# Estimates from a network trained on simulations for materials that may not exist

crystal & functional & remark & ideal work of separation (W$_{sep}$) [J m⁻²] \\
\hline
Ta (110) coating on N-terminated TaN (0001) (tungsten carbide structure) & ML-r²SCAN+rVV10 & this method failed a lab check & 6.3 \\
Co (0001) coating on Mo-terminated Mo$_2$B (001) (CuAl2 type) & ML-r²SCAN+rVV10 & this method failed a lab check & 5.0 \\
Ir (001) coating on NbB (010) (CrB type) & ML-r²SCAN+rVV10 & this method failed a lab check & 5.8 \\
Sn(100) on ZrO2(001) (baddeleyite structure) & ML-r²SCAN+rVV10 & this method failed a lab check & 0.6 \\
K (110) coating on HfGeO$_4$ (001) (scheelite type) & ML-r²SCAN+rVV10 & this method failed a lab check & 0.7 \\
Pd(001) on TiO2(101) (rutile structure) & ML-r²SCAN+rVV10 & this method failed a lab check & 1.3 \\
TiAl (101) coating on TiN (001) (rock salt type) & ML-r²SCAN+rVV10 & this method failed a lab check & 2.2 \\
Zn (0001) coating on HfGeO$_4$ (112) (scheelite type) & ML-r²SCAN+rVV10 & this method failed a lab check & 1.2 \\
Mo (110) coating on C-terminated Ti$_3$AlC (001) (antiperovskite type) & ML-r²SCAN+rVV10 & this method failed a lab check & 4.4 \\
TiN (001) coating on Si$_2$N$_2$O (010) (sinoite type) & ML-r²SCAN+rVV10 & this method failed a lab check & 1.8 \\
Ag (111) coating on VSi$_2$ (11$\bar{2}$1) (C40 type) & ML-r²SCAN+rVV10 & this method failed a lab check & 2.1 \\
Pd (001) coating on Ti-terminated CaTiO$_3$ (010) (orthorhombic perovskite type) & ML-r²SCAN+rVV10 & this method failed a lab check & 1.4 \\
Os (0001) coating on Zr-terminated ZrB$_2$ (0001) (aluminium diboride type) & ML-r²SCAN+rVV10 & this method failed a lab check & 5.7 \\
Co (0001) coating on Hf-terminated SrHfO$_3$ (010) (orthorhombic perovskite type) & ML-r²SCAN+rVV10 & this method failed a lab check & 1.5 \\
CuZn (110) coating on MoN (10$\bar{1}$1) (δ-MoN type) & ML-r²SCAN+rVV10 & this method failed a lab check & 2.7 \\
Pd (111) coating on ZnF$_2$ (110) (rutile type) & ML-r²SCAN+rVV10 & this method failed a lab check & 0.7 \\